Crystal; Method; Remark; Gate electrode EWF [eV]
Zr in contact with amorphous Al₂O₃, interfacial oxygen 7 nm⁻²; ML-r2SCAN; "a learned potential made the glass; this method failed a lab check"; 3.55
crystalline ZrC in contact with amorphous Al₂O₃, interfacial oxygen 2 nm⁻²; ML-r2SCAN; "a learned potential made the glass; this method failed a lab check"; 3.54
Tc₃Ta in contact with amorphous HfO₂, interfacial oxygen 4.5 nm⁻²; ML-r2SCAN; "a learned potential made the glass; this method failed a lab check"; 4.38
crystalline TiHfC₂ in contact with amorphous ZrO₂, interfacial oxygen 2 nm⁻²; ML-r2SCAN; "a learned potential made the glass; this method failed a lab check"; 3.53